Estimated by a model fitted to DFT

| Formula | Space group | System | Theory | Remark | (0/−1) charge transition level below the CBM [eV] |
|---|---|---|---|---|---|
| o-HfO₂ | Pca2₁, No. 29 | hafnium-site tungsten adjacent to hafnium-site strontium | ML-predicted HSE06 | shallow levels aren't counted | 2.66 |